The (110) surface of NiTi2O5 (Cmcm) (from the bulk band edges) was studied in ML-HSE06, where its VBM depth below vacuum equals 7.1 eV.

Within ML-r2SCAN, a (131) slab of Ni2Sc2O5 (Cmcm) (from the bulk band edges) is found to have a VBM depth below vacuum of 5.4 eV.

A (112) slab of BeSiAsP (I2_12_12_1) (from the bulk band edges) was studied in ML-r2SCAN, where its VBM depth below vacuum equals 5.6 eV.

A (0001) slab of SrB2Te4 (R-3c) (from the bulk band edges) was studied in ML-r2SCAN+rVV10, where its VBM depth below vacuum equals 5.7 eV.

A (10-14) slab of Tl2SrS2 (R-3m) (from the bulk band edges) was studied in ML-HSE06, where its VBM depth below vacuum equals 4.2 eV.

The (010) surface of BaCaAlF7 (P2/c) (from the bulk band edges) was studied in ML-r2SCAN, where its VBM depth below vacuum equals 9.0 eV.

Within ML-r2SCAN, a (110) slab of Na2Cu2WO6 (C2/m) (from the bulk band edges) is found to have a VBM depth below vacuum of 5.1 eV.

Within ML-HSE06, a (10-1) slab of BiTiO(PO4) (P2_1/c) (from the bulk band edges) is found to have a VBM depth below vacuum of 5.7 eV.

Within ML-HSE06, a (001) slab of SrNiF4 (I4_1/a) (from the bulk band edges) is found to have a VBM depth below vacuum of 9.0 eV.

Within ML-r2SCAN, a (100) slab of TcF4 (Fdd2) (from the bulk band edges) is found to have a VBM depth below vacuum of 8.7 eV.

A (100) slab of C7H6LiF3N4O3As (P2_1) (from the bulk band edges) was studied in ML-r2SCAN+rVV10, where its VBM depth below vacuum equals 6.4 eV.

Within ML-HSE06, the (0001) surface of Si2CO2 (P3) (from the bulk band edges) is found to have a VBM depth below vacuum of 8.2 eV.